Estimates, from a fitted model

Each compound, then its ML-estimated band gap energy [electron volts]
AlCsSe₂ [C2/c, #15] is 3.64
AlAsTe₂ [I4/mcm, #140] is 0.97
KCeCdSe3 is 2.28
Cu0.92K0.08AlBr4 is 4.37
Si₀.₉Ge₀.₁O₂ is 7.74
Sm₁.₉₉Eu₀.₀₁O₂S is 4.42
In₀.₀₆Ga₀.₉₄Sb₀.₈₈₇As₀.₁₁₃ is 0.63
AgBi₀.₄In₀.₆S₂ is 1.33
Sr₀.₀₂Mg₂.₉₈Bi₂ is 0.17
Nd0.06Y0.94F3 is 9.99
EuHg₀.₀₈Cd₁.₉₂Sb₂ is 0.47
Ba₀.₄₈Sr₀.₅₂MoO₄ is 4.53
GeLaLiS₄ is 3.18
Li3Mn(BiO2)5 is 2.20
La₂O₅Sr₂ is 5.04
La₂.₈In₁.₂Ti₃O₁₂ [R3̄, #148] is 3.61